Estimates, from a fitted model

Columns: ML-estimated band gap [eV]; ML-estimated Debye temperature θ_D [K]; ML-estimated heat of formation [eV/at.]; ML-estimated thermal conductivity λ [W/(m K)]
Al2Fe2Gd2O9: 2.5, 569, -3.00, 4.57
Tl2Cu2Sn7Se7S3: 0.8, 184, -0.40, 0.51
CrBi3BO9: 2.1, 267, -1.67, 1.23
In2Se0.33Te2.67: 1.0, 158, -0.45, 0.85
ZnBrCl: 5.4, 158, -1.28, 1.28
RbDySe2 [R-3m]: 3.1, 220, -1.97, 2.19
HgBr1.2Cl0.8: 3.6, 105, -0.66, 0.472
SrY2Se4: 2.4, 245, -2.22, 1.78